Learned estimates of DFT results.

ML-DFT-r2SCAN run on hexagonal Na2Pt2Cd15 (space group P6_3mc, hexagonal) finished: G-modulus = 22.6 GPa